NiHfO₃ (space group R3̄)
functional: ML-G0W0 with spin-orbit coupling
estimated band gap: 4.93 eV

Pb₃O₂Br₂ (space group C2/m)
functional: ML-HSE06
estimated band gap: 2.87 eV

Mg₂InO₄ (space group Fd3̄m)
functional: ML-HSE06
estimated band gap: 0.00 eV

KClO₄·2H₂O (space group P1̄)
functional: ML-HSE06
estimated band gap: 7.58 eV

CaRh₂GaP (space group I4mm)
functional: ML-HSE06
estimated band gap: 0.00 eV

ZnVTeO6 (space group C2/c)
functional: ML-HSE06
estimated band gap: 2.66 eV

Na₄Cr₃NpS₈ (space group R3̄m)
functional: ML-HSE06
estimated band gap: 1.66 eV

Be₃Zr₂O₇ (space group P4̄2₁m)
functional: ML-HSE06
estimated band gap: 5.13 eV

Ba₂ZnSnAs (space group Cmc2₁)
functional: ML-HSE06
estimated band gap: 0.00 eV

TlInAl₂As₄ (space group I4̄)
functional: ML-HSE06
estimated band gap: 1.11 eV

AuSb₄Te₇ (space group P3̄m1)
functional: ML-HSE06
estimated band gap: 0.00 eV

Ga₈Si₇CO₂₈ (space group P1)
functional: ML-HSE06
estimated band gap: 5.67 eV